A fitted model's guesses for real and hypothetical materials (not simulated directly)

When Mg2ZnCdSe4 in P-4m2 is calculated with ML-HSE06, the predicted band gap is 2.63 eV.
We ran ML-r2SCAN+rVV10 on (Ta$_{2}$O$_{5}$)$_{0.282}$(SiO$_{2}$)$_{0.462}$(HfO$_{2}$)$_{0.256}$ glass (remark: a learned potential made the glass) and found that its Young's modulus is 81 GPa.
We ran ML-r2SCAN with HSE06's shift on amorphous Ta62La18Nb14Hf6 oxide (remark: a learned potential made the glass; this method failed a lab check) and found that its predicted Tauc gap is 4.59 eV.
When Ag$_{2}$Ga$_{2}$SO$_{7}$ in P2$_{1}$, no. 4 (at T = 300 K) is calculated with ML-r²SCAN, the isotopically pure lattice thermal conductivity is 0.90 W/(m K).
We ran ML-r2SCAN+U+rVV10 on a (001)-oriented CuCrTiO$_{4}$ surface in P$\bar{1}$, no. 2 and found that its ionization potential is 5.35 eV.
We ran ML-r2SCAN+rVV10 on amorphous Si55Na32Sr13 oxide (remark: a learned potential made the glass) and found that its Young's modulus is 54 GPa.
We ran an ML model of a dielectric-dependent hybrid + SOC on a BaTiO$_{3}$/Sr$_{0.5}$Ca$_{0.5}$Sn$_{0.25}$Ti$_{0.75}$O$_{3}$ heterostructure on a (001) NdScO$_{3}$ substrate (remark: this method failed a lab check) and found that its hole barrier from the first layer into the second is 0.39 eV.
We ran ML-HSE06 + SOC on an In$_{0.75}$Al$_{0.1875}$Ga$_{0.0625}$As/Ga$_{0.3125}$In$_{0.6875}$As heterostructure on a (001) InP substrate (remark: this method failed a lab check) and found that its electron barrier from the first layer into the second is -0.21 eV.
When SnSb$_{2}$O$_{7}$ in P2$_{1}$/c, no. 14 is calculated with ML-r2SCAN and r2SCAN+rVV10, the static dielectric constant is 11.7.
We ran ML-r2SCAN+rVV10 on CuZn(110) on a TiN(001) (rock salt structure) substrate (remark: this method failed a lab check) and found that its work of separation is 1.63 J/m².
When the WS$_{2}$ monolayer/Nb$_{2}$CS$_{2}$ interface is calculated with ML-r2SCAN+rVV10 with HSE06 band edges (remark: this method failed a lab check), the electron barrier is 1.76 eV.
We ran ML-r2SCAN with HSE06 band edges on Si(110) contacted by YB$_{12}$ (remark: this method failed a lab check) and found that its electron barrier is 0.48 eV.
When amorphous Ge68Mg14La11Sc7 oxide is calculated with ML-r²SCAN (remark: a learned potential made the glass), the formation energy is -2.46 eV/atom.
When a substitutional P impurity at the S site (P$_\text{S}$) in SrSc$_{12}$S$_{19}$ in P2$_{1}$/c, no. 14 (at the allowed chemical potentials that minimize its formation energy) is calculated with ML-r2SCAN with HSE06 band edges (remark: further charges may be stable), the formation energy with Fermi level in mid gap is 1.37 eV.
We ran ML-HSE06 + SOC on a Ga$_{0.5625}$Al$_{0.4375}$As/Al$_{0.875}$In$_{0.125}$P heterostructure on a (001) GaAs substrate (remark: this method failed a lab check) and found that its hole barrier from the first layer into the second is 0.62 eV.
We ran ML-r²SCAN on WNi$_{4}$P$_{16}$ in C2/c, no. 15 and found that its formation energy is -0.29 eV/atom.